Machine-learning estimates, not calculations

With surrogate r2SCAN+rVV10, we obtain for mercury polonide (100) grown on VTc(110) a separation work of 2.54 J/m2.

With surrogate r2SCAN+rVV10, we obtain for sodium bismuthate (0001) grown on silver cobalt oxide (0001) a separation work of 1.6 J/m2.

Calculations on copper(110) grown on indium monoselenide (0001) (P-6m2) with surrogate r2SCAN+rVV10 (remark: this method failed a lab check: work of separation) yield a separation work of 0.93 J/m2.

With surrogate r2SCAN+rVV10, we obtain for I4/m Ti5Se4(100) on P4/mcc NbTe4(110) a separation work of 1.08 J/m2.

Calculations on the AgMg(110)–Al-terminated Ta₂AlC(0001) interface with surrogate r2SCAN+rVV10 (remark: this method has passed no lab check, and failed one on pairs that react) yield an ideal work of separation (W_sep) of 2.4 J/m2.

With surrogate r2SCAN+rVV10, we obtain for rhombohedral gallium oxide (0001) grown on silver sulfate (001) a separation work of 0.87 J/m2.

Calculations on P63/mmc Ti(10-10) on Fm-3m NiSi2(110) with surrogate r2SCAN+rVV10 yield a separation work of 3.84 J/m2.

With surrogate r2SCAN+rVV10, we obtain for Pmn21 WTe2(001) on Pnma Co2Si(100) a separation work of 1.68 J/m2.

With surrogate r2SCAN+rVV10, we obtain for nickel(100) grown on Pt₂Ge(10-10) a separation work of 4.16 J/m2.

With surrogate r2SCAN+rVV10, we obtain for rhodium(111) grown on iridium oxide (101) a separation work of 3.19 J/m2.

Calculations on aluminum nitride (10-10) grown on terbium arsenate (110) with surrogate r2SCAN+rVV10 yield a separation work of 1.87 J/m2.

With surrogate r2SCAN+rVV10, we obtain for P63/mmc Ta2GaC(0001) on P6/mmm ZrB2(10-11) a separation work of 4.51 J/m2.

With surrogate r2SCAN+rVV10, we obtain for palladium ditelluride (0001) grown on Zr₅Te₆(10-10) a separation work of 0.84 J/m2.

Calculations on Fdd2 Sr3P4(010) on Pnnm FeP2(101) with surrogate r2SCAN+rVV10 yield a separation work of 1.29 J/m2.

Calculations on P42/nmc HfO2(101) on Fm-3m PbS(110) with surrogate r2SCAN+rVV10 yield a separation work of 0.63 J/m2.

With surrogate r2SCAN+rVV10, we obtain for Co₂AlSi₂(0001) grown on Bi₂Te₂Se(0001) (remark: this method failed a lab check: work of separation) a separation work of 0.4 J/m2.

With surrogate r2SCAN+rVV10, we obtain for magnesium fluoride (101) grown on aluminum tantalate (001) a separation work of 2.18 J/m2.

Calculations on lithium(110) grown on nickel subsulfide (01-12) with surrogate r2SCAN+rVV10 yield a separation work of 2.09 J/m2.

Calculations on I4/m Ti4O5(101) on P63/m Sr3GaN3(0001) with surrogate r2SCAN+rVV10 (remark: this method failed a lab check: work of separation) yield a separation work of 2.66 J/m2.

With surrogate r2SCAN+rVV10, we obtain for copper aluminum ditelluride (110) grown on strontium fluoride (110) a separation work of 0.75 J/m2.

With surrogate r2SCAN+rVV10, we obtain for P-6m2 TaN(11-20) on Fm-3m Rb2Te(111) (remark: this method failed a lab check: work of separation) a separation work of 1.12 J/m2.

Calculations on Pm-3m Pd3Sn(111) on Pm-3m ScAl3(110) with surrogate r2SCAN+rVV10 yield a separation work of 2.99 J/m2.

With surrogate r2SCAN+rVV10, we obtain for nickel monosilicide (111) grown on strontium zinc oxide (001) (remark: this method failed a lab check: work of separation) a separation work of 2.17 J/m2.

With surrogate r2SCAN+rVV10, we obtain for Nb₄N₅(100) grown on TmAu(100) a separation work of 3.27 J/m2.

With surrogate r2SCAN+rVV10, we obtain for titanium monosilicide (001) grown on dinickel boride (110) a separation work of 3.7 J/m2.

With surrogate r2SCAN+rVV10, we obtain for VTc(110) grown on ruthenium dioxide (110) a separation work of 4.39 J/m2.

With surrogate r2SCAN+rVV10, we obtain for indium monotelluride (100) grown on dimolybdenum boride (001) a separation work of 2.45 J/m2.

Calculations on the copper(001)–dinickel silicide (100) interface with surrogate r2SCAN+rVV10 (remark: this method has passed no lab check, and failed one on pairs that react) yield an ideal work of separation (W_sep) of 3.24 J/m2.

Calculations on Ag₃Sn(001) grown on titanium disulfide (0001) with surrogate r2SCAN+rVV10 (remark: this method failed a lab check: work of separation) yield a separation work of 0.8 J/m2.

With surrogate r2SCAN+rVV10, we obtain for bcc tungsten(110) grown on fcc cobalt(111) a separation work of 5.38 J/m2.

Calculations on I4/mmm NbPd3(112) on Fm-3m PbF2(111) with surrogate r2SCAN+rVV10 (remark: this method failed a lab check: work of separation) yield a separation work of 1.19 J/m2.

With surrogate r2SCAN+rVV10, we obtain for Ce(001) on Y-ended YB2(0001) (aluminium diboride structure) (remark: this method has passed no lab check, and failed one on pairs that react) an ideal work of separation (W_sep) of 1.76 J/m2.